Q: What does ML-r²SCAN give for La5Ru2Ir (No. 140)?
A: The plasma frequency is 2.48 eV.

Q: What does ML-r²SCAN give for Co7Al12(001) surface (No. 2)?
A: The surface energy per unit area is 1.86 J/m^2.

Q: What does ML-r2SCAN+rVV10 give for non-crystalline Al-Zr-O-N (cation ratio Al:Zr = 80:20, N/(N+O) = 0.22) (remark: a learned potential made the glass)?
A: The Young's modulus of elasticity is 165 GPa.

Q: What does ML-r²SCAN give for MnFe2RuPt2 (No. 25)?
A: The predicted electronic band gap is 0.00 eV.

Q: What does ML-r²SCAN give for RaMnO2(01-12) surface (No. 152)?
A: The surface energy per unit area is 0.80 J/m^2.

Task: estimate the ML-r²SCAN result for amorphous In69Si18Se13 oxide (remark: a learned potential made the glass).
Answer: total dielectric constant (electronic + ionic) 12.9

Task: estimate the ML-r2SCAN+rVV10 result for the (010) surface of InSe2Te (Cmcm).
Answer: E_vac − EF 5.02 eV

Task: estimate the ML-HSE06+SOC result for In0.25Ga0.75As/GaAs0.5P0.5 on GaAs(001) (remark: this method failed a lab check).
Answer: VBO (In0.25Ga0.75As − GaAs0.5P0.5) 0.25 eV

Q: What does ML-r²SCAN give for PaTcGe(10-10) surface (No. 189)?
A: The surface energy per unit area is 1.70 J/m^2.

Task: estimate the ML-r²SCAN result for BeHgGe2P4 (No. 82) (T/K = 300).
Answer: κL (isotopically pure) 11.8 W/(m K)

Task: estimate the ML-r²SCAN result for Mn2TiSi(100) surface (No. 123).
Answer: surface energy per unit area 1.89 J/m^2

Q: What does ML-r2SCAN+rVV10 give for Al9Si8Sn6Te10 (No. 63)?
A: The modulus of rigidity is 21.2 GPa.

Task: estimate the ML-r²SCAN result for fluorite-type YbH2.
Answer: modulus of rigidity 46.9 GPa

Task: estimate the ML-r²SCAN result for HfNi2Si2 on SiGe(001).
Answer: energy per unit interface area 1.29 J/m^2

Q: What does ML-r2SCAN with HSE06 band edges give for Se-site Sn (Sn_Se) in Cu2MgSiSe3S (No. 8) (remark: further charges may be stable)?
A: The acceptor level (0/-) above Ev is 1.39 eV.

Q: What does ML-r2SCAN+rVV10 give for NdYb3S6 (No. 14)?
A: The formation energy per atom is -2.13 eV per atom.

Task: estimate the ML-r²SCAN result for Zr3Mn11(11-21) surface (No. 182).
Answer: surface energy per unit area 1.92 J/m^2

Q: What does ML-r²SCAN give for non-crystalline AlSiPBOx (Al:Si:P:B = 38:36:16:10) (remark: a learned potential made the glass)?
A: The total dielectric constant (electronic + ionic) is 4.70.

Task: estimate the ML-r²SCAN result for Sc3Al2Zn4 (No. 12).
Answer: modulus of rigidity 63 GPa

Task: estimate the ML-r2SCAN+rVV10 result for NbCrSe5 (2L) (remark: this method failed a lab check).
Answer: work of adhesion 0.411 J/m^2

Task: estimate the ML-r²SCAN result for SrZr(SmO3)2 (No. 156).
Answer: electronic contribution to the dielectric constant from r2SCAN 4.06

Q: What does ML-HSE give for Ra4CaCdW2O12 (C2/c)?
A: The predicted electronic band gap is 4.46 eV.

Q: What does ML-r2SCAN+rVV10 give for Re (0001)/matlockite-type LaOBr (001) (remark: this method failed a lab check)?
A: The interfacial work of separation is 0.52 J/m^2.

Q: What does ML-HSE give for a H interstitial (H_i) in WSeS (No. 164) (remark: further charges may be stable)?
A: The donor level (+/0) above Ev is 1.09 eV.

Task: estimate the ML-r²SCAN result for the Ca–Y exchange defect in Ca3Y5Al6Co2Ni12Ag (No. 99) (charge: 0).
Answer: site-exchange energy for two neighboring atoms -0.04 eV

Q: What does ML-r2SCAN+U give for Ca3LaYSc3O12 (No. 6)?
A: The plasma frequency is 0.86 eV.

Q: What does ML-r2SCAN+rVV10 give for GaHf5S8 (No. 83)?
A: The plasma frequency is 2.73 eV.

Task: estimate the ML-r2SCAN+rVV10 result for K2SiF6 (P-3m1).
Answer: formation energy per atom -3.47 eV per atom

Q: What does ML-r2SCAN+U give for Mn3V5Sn3P2O26 (P1) (remark: without LO-TO splitting)?
A: The ω_max(Γ) is 1105 cm⁻¹.

Q: What does ML-r2SCAN+rVV10 give for Ca8As5Cl (No. 33)?
A: The effective mass (holes) is 0.71 m₀.

Task: estimate the ML-r²SCAN result for the P–Se exchange defect in Zn3P2Se8 (No. 118) (charge: 0).
Answer: site-exchange energy for two neighboring atoms 3.14 eV

Q: What does ML-r2SCAN+rVV10 give for the W (110)–SnO monolayer interface?
A: The work per unit area to rigidly separate the interface is 1.87 J/m^2.